Learned estimates of DFT results for materials that may not exist (not first-principles results)

We ran ML-r2SCAN on V6Pd3RuRh2 [P-4m2] and found that its A_U is 0.69.
We ran ML-r2SCAN on LaNiRhP2 [P4/nmm] and found that its θ_D is 427 K.
When Zr4FeN5 [I4/m] is calculated with ML-r2SCAN, the magnetic energy difference ΔE = E_other − E_FM (lowest-energy other order) is -19 meV per magnetic atom.
We ran ML-r2SCAN on ScCrN3 [Cmcm] and found that its color coordinate L* is 72.6.
We ran ML-HSE06 on SrHg16Cd15O32 [C2/m] and found that its n_max − n_min is 0.176.
We ran ML-r2SCAN on CaTi(PO4)2 [C2/m] and found that its average longitudinal optical (LO) phonon energy is 70.5 meV.
We ran ML-r2SCAN on Sc2Te3 (scandium sesquitelluride) [R-3] and found that its hole-polaron binding energy E_b is 12.9 meV.
When Gd2TeO6 [C2/c] is calculated with ML-r2SCAN, the predicted minimum direct band gap is 3.41 eV.
We ran ML-r2SCAN on YScN2 [R-3m] and found that its energy separation to the next conduction band is 3.63 eV.
When K6CoSe4 [P63mc] is calculated with ML-r2SCAN+rVV10 and HSE06, the longitudinal d_max is 28.7 pC/N.
We ran ML-r2SCAN on ZrFePd14 [P4/mmm] and found that its P(E_F) is -38 %.
When N10H16Mo4 [P-1] is calculated with ML-r2SCAN+SOC, the coefficient α of the linear-in-k spin splitting in the conduction band is 0.0000 eV Å.
We ran ML-r2SCAN+rVV10 and r2SCAN on Tl6HgSe4 [P6_3mc] and found that its wavenumber of the most intense infrared band is 74 1/cm.
When Y3Rh9Sn3As2 [P-62m] is calculated with ML-r2SCAN, the real part of the dielectric function at 633 nm is 1.0.
We ran ML-r2SCAN on Sc2Pt2Si3 [Cmcm] and found that its σ_abs/V for a small spherical nanoparticle in water at λ = 400–700 nm is 11.9 μm²/μm³.
When K2SrAg3AuCl8 [C2/m] is calculated with ML-r2SCAN shifted to the HSE06 gap+SOC, the direct-transition absorption onset at α = 1 × 10⁴ cm⁻¹ is 3.99 eV.
When a La atom occupying a Hg lattice site (LaHg) in HgGa4P4Se [R3m] (in the growth limit that most favours this defect) is calculated with ML-r2SCAN with HSE06 band edges (remark: further charges may be stable), the E_f(q = +1, E_F = E_VBM) is 1.34 eV.
We ran ML-r2SCAN on Pd2NiS2 [Ibam] and found that its ε_2^inter(0.75 eV) is 45.7.
We ran ML-r2SCAN+rVV10 on BaIrAuBi2 [P21/m] and found that its R at λ = 450 nm is 42.8 %.
We ran ML-r2SCAN on Ba3Cu8Mg3 [Immm] and found that its plasmonic FOM (−Re ε/Im ε) at 633 nm is 0.81.
We ran ML-r2SCANh on RuWO4 [C2/m] and found that its density is 8.80 g/cc.
We ran ML-r2SCAN on Ba7Bi [Fm-3m] and found that its elastic modulus (E) is 17.9 GPa.
When LiYO2 [P4/nmm] is calculated with ML-DD-r2SCANH with spin-orbit coupling, the E_g^dir − E_g (DD-r2SCANH) is 0.022 eV.
We ran ML-r2SCAN+rVV10 on Bi3CoS5 [C2/m] and found that its predicted direct-gap volume deformation potential a_V is 1.08 eV.